According to ML-r²SCAN, amorphous SiO2/HfO2 with an oxide layer of 50% Sr and 50% Ti (remark: a learned potential made the glass; this method failed a lab check; the HfO2 is largely crystalline) has a threshold voltage shift ΔV$_{th}$ of -0.628 V.
According to ML-r²SCAN, amorphous SiO2/HfO2 with an oxide layer of Mo (remark: a learned potential made the glass; this method failed a lab check; the HfO2 is largely crystalline) has a threshold voltage shift ΔV$_{th}$ of -0.245 V.
At the ML-r²SCAN level, a-SiO$_{2}$/(Lu,Tm)O$_{x}$/a-HfO$_{2}$ (interlayer with Lu:Tm = 50:50 and 3.6×10¹⁴ cations cm⁻²) (remark: a learned potential made the glass; this method failed a lab check; the HfO2 is largely crystalline) shows a threshold voltage shift ΔV$_{th}$ of -0.239 V.
According to ML-r²SCAN, the amorphous SiO$_{2}$/HfO$_{2}$ interface modified by an oxide layer of 75 at.% Gd and 25 at.% B on a cation basis (remark: a learned potential made the glass; this method failed a lab check; the HfO2 is largely crystalline) has a threshold voltage shift ΔV$_{th}$ of -0.365 V.
According to ML-r²SCAN, amorphous SiO2/HfO2 with an oxide layer of 75% Ce and 25% Sn (remark: a learned potential made the glass; this method failed a lab check; the HfO2 is largely crystalline) has a threshold voltage shift ΔV$_{th}$ of -0.416 V.
According to ML-r²SCAN, the amorphous SiO$_{2}$/HfO$_{2}$ interface modified by an oxide layer of 50 at.% In and 50 at.% Lu on a cation basis (remark: a learned potential made the glass; this method failed a lab check; the HfO2 is largely crystalline) has a threshold voltage shift ΔV$_{th}$ of -0.171 V.
According to ML-r²SCAN, amorphous SiO2/HfO2 with an oxide layer of 75% Ti and 25% Nd (remark: a learned potential made the glass; this method failed a lab check; the HfO2 is largely crystalline) has a threshold voltage shift ΔV$_{th}$ of -0.186 V.
At the ML-r²SCAN level, the amorphous SiO$_{2}$/HfO$_{2}$ interface modified by an oxide layer of 75 at.% Ti and 25 at.% Y on a cation basis (remark: a learned potential made the glass; this method failed a lab check; the HfO2 is largely crystalline) shows a threshold voltage shift ΔV$_{th}$ of -0.119 V.